Estimated by a model fitted to DFT

surrogate r2SCAN+rVV10 run on trigonal ZrSe2(0001)/anti-K2NiF4-type Ca4P2O(001) interface finished: W_sep = 0.64 J/m2
surrogate r2SCAN+rVV10 run on Cmcm CrB(010) on Pc Ag2ZnSiS4(010) (remark: this method failed a lab check: work of separation) finished: W_sep = 1.9 J/m2